Machine-learning estimates, not calculations

| Crystal | Method | Remark | Result |
|---|---|---|---|
| orthorhombic Ca2Ge (100) covered by rhombohedral KNdTe2 (10-14) | estimated r²SCAN+rVV10 | - | interface separation energy 0.7 J/m² |
| Al (111)/delafossite-structured PtCoO2 (01−12) stack | estimated r²SCAN+rVV10 | this method has passed no lab check, and failed one on pairs that react | work of interfacial separation per unit area 2.7 J/m² |
| orthorhombic CuSbS2 (001) covered by orthorhombic SrV2O6 (100) | estimated r²SCAN+rVV10 | - | interface separation energy 0.4 J/m² |
| Pnma NiSi(111) on I4/m Ti5Te4(100) | estimated r²SCAN+rVV10 | - | interface separation energy 1.3 J/m² |
| Li (110)/cubic perovskite-structured KTaO3 (110) stack | estimated r²SCAN+rVV10 | this method failed a lab check: a work of adhesion's change between two substrates | work of interfacial separation per unit area 1.4 J/m² |
| bcc Li (110) covered by orthorhombic PtSi (101) | estimated r²SCAN+rVV10 | - | interface separation energy 2.7 J/m² |
| orthorhombic Fe3C (010) covered by cubic TiRu (110) | estimated r²SCAN+rVV10 | - | interface separation energy 4.3 J/m² |
| P63/mcm Zr5Al3C(10-11) on R-3m RbYS2(10-14) | estimated r²SCAN+rVV10 | this method failed a lab check: work of separation | interface separation energy 1.2 J/m² |
| Au (111)/rock salt-structured CaO (110) stack | estimated r²SCAN+rVV10 | this method failed a lab check: a work of adhesion's change between two substrates | work of interfacial separation per unit area 1.1 J/m² |
| CuAu(101) on NaCl(001) (rock salt structure) | estimated r²SCAN+rVV10 | this method failed a lab check: a work of adhesion's change between two substrates | work of interfacial separation per unit area 0.4 J/m² |
| tetragonal MoSi2 (101) covered by tetragonal Ni3P (110) | estimated r²SCAN+rVV10 | - | interface separation energy 3.3 J/m² |
| trigonal CaMg2Bi2 (10-11) covered by β-Ta2N (11-2-1) | estimated r²SCAN+rVV10 | this method failed a lab check: work of separation | interface separation energy 1.3 J/m² |
| orthorhombic Cs2P3 (111) covered by tetragonal PdHg (110) | estimated r²SCAN+rVV10 | this method failed a lab check: work of separation | interface separation energy 0.6 J/m² |
| monoclinic Lu2SiO5 (10-1) covered by bcc Mo (100) | estimated r²SCAN+rVV10 | this method failed a lab check: work of separation | interface separation energy 1.7 J/m² |
| bcc Mo (100) covered by α-Ti3AlC2 (0001) | estimated r²SCAN+rVV10 | - | interface separation energy 4.2 J/m² |
| TiAl (101)/zabuyelite-structured Li2CO3 (001) stack | estimated r²SCAN+rVV10 | this method failed a lab check: a work of adhesion's change between two substrates | work of interfacial separation per unit area 0.7 J/m² |
| trigonal Ta2C (10-10) covered by tetragonal Hf2Si (101) | estimated r²SCAN+rVV10 | - | interface separation energy 4.8 J/m² |
| C2/m Ni3Sn4(001) on Fm-3m Co(111) | estimated r²SCAN+rVV10 | - | interface separation energy 2.9 J/m² |
| loellingite FeAs2 (010) covered by hexagonal Zr (10-11) | estimated r²SCAN+rVV10 | this method failed a lab check: work of separation | interface separation energy 3.5 J/m² |
| I-42d ZnGeP2(110) on C2/m AlNbO4(110) | estimated r²SCAN+rVV10 | - | interface separation energy 0.7 J/m² |
| hexagonal Sr3GaN3 (0001) covered by rhombohedral RbLaO2 (0001) | estimated r²SCAN+rVV10 | - | interface separation energy 0.3 J/m² |
| hexagonal NiSb (10-11) covered by CsCl-type NdCd (110) | estimated r²SCAN+rVV10 | - | interface separation energy 2.6 J/m² |
| hexagonal Nd (0001) covered by tetragonal W2B (101) | estimated r²SCAN+rVV10 | - | interface separation energy 3.4 J/m² |
| P63/mmc Al5C3N(0001) on Cccm SrGa2Te4(010) | estimated r²SCAN+rVV10 | - | interface separation energy 0.4 J/m² |
| P6/mmm LaCu2(10-11) on R-3m Sr2NBr(10-14) | estimated r²SCAN+rVV10 | this method failed a lab check: work of separation | interface separation energy 1 J/m² |
| Pt3Sn (111)/Al2O3 (01−12) (corundum type) stack | estimated r²SCAN+rVV10 | this method failed a lab check: a work of adhesion's change between two substrates | work of interfacial separation per unit area 1.1 J/m² |
| Fd-3m NdMg2(110) on I4/mmm TiGa3(112) | estimated r²SCAN+rVV10 | - | interface separation energy 2.3 J/m² |
| rhombohedral Al2O3 (01-12) covered by orthorhombic NiSi (001) | estimated r²SCAN+rVV10 | this method failed a lab check: work of separation | interface separation energy 1.5 J/m² |
| cubic Ge (111) covered by cubic BaNbO3 (100) | estimated r²SCAN+rVV10 | this method failed a lab check: work of separation | interface separation energy 1.5 J/m² |
| hexagonal Zr (10-11) covered by rhombohedral PdCoO2 (01-12) | estimated r²SCAN+rVV10 | - | interface separation energy 4.5 J/m² |
| hexagonal Co (10-10) covered by orthorhombic SrSn (010) | estimated r²SCAN+rVV10 | - | interface separation energy 1.7 J/m² |
| Pm-3m YbHg(100) on P63mc CdS(10-10) | estimated r²SCAN+rVV10 | this method failed a lab check: work of separation | interface separation energy 1.6 J/m² |